A fitted model's guesses for real and hypothetical materials (not first-principles results)

Task: estimate the ML-r2SCAN+U shifted to the HSE06 gap result for orthorhombic CaCoO$_5$V [P2$_1$2$_1$2$_1$].
Answer: 589 nm absorption coefficient due to k-conserving transitions 0 per μm

Task: estimate the ML-r2SCAN+rVV10 shifted to the HSE06 gap result for orthorhombic BaSSrTe [Fmmm].
Answer: 589 nm absorption coefficient due to k-conserving transitions 0 per μm